Compound & Symmetry & Method & Result \\
\hline
Sb2TeSe2 & R3m, rhombohedral & ML-DFT (r2SCAN) & hole mass 0.285 m_e \\
SrGe4Te6 & P1, triclinic & ML-r2SCAN+rVV10 & hole mass 0.67 m_e \\
B2TiCl4F & P4/mmm, tetragonal & ML-r2SCAN+U+rVV10 & hole mass 6.7 m_e \\
K7Hf3CuBiI18Cl5 & P-1 & ML-r2SCAN+rVV10 & hole mass 6.0 m_e \\
SrCa(O2)2 & I41/amd, tetragonal & ML-DFT (r2SCAN) & hole mass 2.30 m_e \\
AgAuS2 & P21/c, monoclinic & ML-DFT (r2SCAN) & hole mass 0.79 m_e \\
Fe2Cu6SiNi10O21 & Cmcm, orthorhombic & ML-r2SCAN+U & hole mass 2.92 m_e \\
Rb2NaEuBr6 & Fm-3m, cubic & ML-r2SCAN+rVV10 & hole mass 2.35 m_e \\
BiIr2Au3I18 & Pmmn, orthorhombic & ML-DFT (r2SCAN) & hole mass 2.03 m_e \\
C3H6K2N10O4 & P-1 & ML-r2SCAN+rVV10 & hole mass 14.9 m_e \\
Cd9Zn2O10(OH)F & P21/m & ML-r2SCAN+rVV10, averaged at 300 K & mean hole mass 2.15 mₑ \\
Zn2SiS4 & I-42d, tetragonal & ML-r2SCAN+rVV10, averaged at 300 K & mean hole mass 1.21 mₑ \\